Machine-learning estimates, not calculations

| formula | symmetry | case | method | result |
|---|---|---|---|---|
| ferroelectric orthorhombic hafnium oxide | - | vanadium in an interstitial position paired with an Al dopant on a Hf site | ML-HSE06 | association energy (n-type limit, E_F = E_c, positive means attraction) 0 eV |
| SiC | P63mc | Ti migration by the vacancy mechanism, 4H, on Si's site, paired with a vacancy of Si, charge -2 | estimated r2SCAN | migration barrier 3.63 eV |